{"formula": "MgNiAuZn", "sg": "F-43m", "xc": "ML-r2SCAN", "reflectance at 633 nm [%]": 56.9}
{"formula": "CaLa14Sc", "sg": "P4/mmm", "xc": "ML-r2SCAN", "reflectance at 633 nm [%]": 70.1}
{"formula": "Sc3Rh4Al", "sg": "R-3m", "xc": "ML-r2SCAN", "reflectance at 633 nm [%]": 54.8}
{"formula": "Th3Mg9Al7Rh2", "sg": "P-62m", "xc": "ML-r2SCAN", "reflectance at 633 nm [%]": 63.9}
{"formula": "TiNiAs2", "sg": "P4/nmm", "xc": "ML-r2SCAN", "reflectance at 633 nm [%]": 59.8}
{"formula": "Fe2GaIn", "sg": "P4/mmm", "xc": "ML-r2SCAN", "reflectance at 633 nm [%]": 52.0}
{"formula": "ScRh2Sb", "sg": "I4/mmm", "xc": "ML-r2SCAN", "reflectance at 633 nm [%]": 50.7}
{"formula": "Y4RhTe3", "sg": "Cmmm", "xc": "ML-r2SCAN+rVV10", "reflectance at 633 nm [%]": 28.5}
{"formula": "PdAu2Sn4", "sg": "R-3m", "xc": "ML-r2SCAN", "reflectance at 633 nm [%]": 70.4}
{"formula": "Nb2Se", "sg": "P4/nmm", "xc": "ML-r2SCAN+rVV10", "reflectance at 633 nm [%]": 53.3}
{"formula": "Sr12Co2Ni", "sg": "P63/mmc", "xc": "ML-r2SCAN+rVV10", "reflectance at 633 nm [%]": 59.8}
{"formula": "Bi3S4", "sg": "Cmmm", "xc": "ML-r2SCAN+rVV10", "reflectance at 633 nm [%]": 39.0}